Surrogate-model predictions for possibly hypothetical materials (not simulated directly)

Calculations on Y3Pt2Rh (P4/mmm) with ML-r²SCAN yield a reflectivity (650 nm) of 61 %. With ML-r²SCAN, we obtain for Zr2Hg (I4/mmm, No. 139) a reflectivity (650 nm) of 56 %. Calculations on TaW7Se16 (P-6m2, No. 187) with ML-r2SCAN+rVV10 yield a reflectivity (650 nm) of 35 %. Calculations on NbSbPt2Rh8 (R-3m, No. 166) with ML-r²SCAN yield a reflectivity (650 nm) of 69 %. Calculations on BaGa3Cu2Pd (P1, No. 1) with ML-r²SCAN yield a reflectivity (650 nm) of 63 %. Calculations on BaCo2Sn4 (R-3m, No. 166) with ML-r²SCAN yield a reflectivity (650 nm) of 47 %. Calculations on Ag6CuSi (Amm2, No. 38) with ML-r²SCAN yield a reflectivity (650 nm) of 76 %. With ML-r²SCAN, we obtain for Y2Li2Al (P4/mbm) a reflectivity (650 nm) of 55 %. Calculations on Mg2Pd4Ag3 (C2/m, No. 12) with ML-r²SCAN yield a reflectivity (650 nm) of 62 %. With ML-r²SCAN, we obtain for Ca2IrZn3Ga4 (P-4m2, No. 115) a reflectivity (650 nm) of 69 %. Calculations on LaCaCu3 (Cmcm) with ML-r²SCAN yield a reflectivity (650 nm) of 71 %. Calculations on Mo7C2 (P-3m1, No. 164) with ML-r²SCAN yield a reflectivity (650 nm) of 60 %. With ML-r²SCAN, we obtain for CeIr2Ge2 (P4/nmm) a reflectivity (650 nm) of 53 %. With ML-r²SCAN, we obtain for FeRhVSn (F-43m, No. 216) a reflectivity (650 nm) of 54 %. With ML-r²SCAN, we obtain for Er2Au2Zr3 (Cmcm, No. 63) a reflectivity (650 nm) of 57 %. With ML-r²SCAN, we obtain for Sc2TlIn3 (Cmmm, No. 65) a reflectivity (650 nm) of 61 %. Calculations on SrCrC2 (P63/mmc, No. 194) with ML-r²SCAN yield a reflectivity (650 nm) of 39 %. Calculations on Ca2ZnGa7 (P-4m2, No. 115) with ML-r²SCAN yield a reflectivity (650 nm) of 59 %. Calculations on Zr5Ni6Sn5As5Ir4 (P-1) with ML-r²SCAN yield a reflectivity (650 nm) of 52 %. Calculations on CaMgTa5TiSn3 (P4/n, No. 85) with ML-r²SCAN yield a reflectivity (650 nm) of 51 %. With ML-r²SCAN, we obtain for Ta5Nb3 (P4/mmm) a reflectivity (650 nm) of 54 %. Calculations on CrNi23As3P (P42mc, No. 105) with ML-r²SCAN yield a reflectivity (650 nm) of 66 %. With ML-r²SCAN, we obtain for LaRhSeO (P4/nmm, No. 129) a reflectivity (650 nm) of 34 %. Calculations on Al4PtCu (Pm, No. 6) with ML-r²SCAN yield a reflectivity (650 nm) of 61 %.